Estimates from a network trained on simulations for materials that may not exist:

| Formula | Theory | Remark | Conduction band offset (β-Al0.75Ga1.25O3 relative to β-Al1.5Ga0.5O3) [eV] |
|---|---|---|---|
| β-Ga0.5Al1.5O3/β-Ga1.25Al0.75O3 on a (010) β-Ga2O3 substrate | an ML model of a dielectric-dependent hybrid+SOC | this method failed a lab check | -0.69 |